Rough figures, taken from calculations and perturbed at random

We ran approximate HSE06 on La migration by the vacancy mechanism in BN (space group F-43m) (zinc-blende, on B's site, paired with a vacancy of B, charge -3) and found that its 3D migration barrier is 5.56 eV.